Task: estimate the ML-r²SCAN+rVV10 result for Fe(100) (Im-3m) on top of BaAu2O4(100) (I41/a) (remark: this method failed a lab check).
Answer: W_sep 4.13 J/m2